Estimates for ideal, clean interfaces

I41md NbAs(103) on Pm-3m HoRh(110) by ML-estimated r²SCAN+rVV10 -> separation work 2.58 J/m2
Pt(110) on a ZnGeP2(101) substrate by ML-estimated r²SCAN+rVV10 (remark: this method failed a lab check: work of separation) -> separation work 3.42 J/m2
YGe3(010) on a TiAl3(001) substrate by ML-estimated r²SCAN+rVV10 -> separation work 4.24 J/m2
P63/mmc MnAs(10-11) on P63/mmc La(0001) by ML-estimated r²SCAN+rVV10 -> separation work 2.67 J/m2
Co2AlSi2(01-11) on a SrPd2(111) substrate by ML-estimated r²SCAN+rVV10 -> separation work 2.13 J/m2
ZrMo2(110) on a Rh2O3(001) substrate by ML-estimated r²SCAN+rVV10 (remark: this method failed a lab check: work of separation) -> separation work 5.61 J/m2
PtIn2(110) on a NdPt2(110) substrate by ML-estimated r²SCAN+rVV10 -> separation work 2.43 J/m2
PbS(100) on a ScNiBi(110) substrate by ML-estimated r²SCAN+rVV10 -> separation work 1.35 J/m2
Pm-3n Mo3Si(110) on P63/mmc V2AlC(0001) by ML-estimated r²SCAN+rVV10 -> separation work 5.01 J/m2
SmRh(100) on a TaO2(100) substrate by ML-estimated r²SCAN+rVV10 -> separation work 2.34 J/m2
MgH2(110) on a B(10-11) substrate by ML-estimated r²SCAN+rVV10 -> separation work 2.67 J/m2
Pt(111) on NaCl(110) by ML-estimated r²SCAN+rVV10 (remark: this method failed a lab check: a work of adhesion's change between two substrates) -> ideal work of separation (W_sep) 0.67 J/m2
Ca(111) on La-terminated La2SiO5(010) by ML-estimated r²SCAN+rVV10 (remark: this method failed a lab check: a work of adhesion's change between two substrates) -> ideal work of separation (W_sep) 0.91 J/m2
ZrTe3(001) on a Nb2Se(100) substrate by ML-estimated r²SCAN+rVV10 -> separation work 0.99 J/m2
TaN(11-20) (P-6m2) on a SrCO3(001) substrate by ML-estimated r²SCAN+rVV10 (remark: this method failed a lab check: work of separation) -> separation work 1.73 J/m2
P63/mmc PtSb(10-11) on R-3 SbI3(10-11) by ML-estimated r²SCAN+rVV10 (remark: this method failed a lab check: work of separation) -> separation work 0.88 J/m2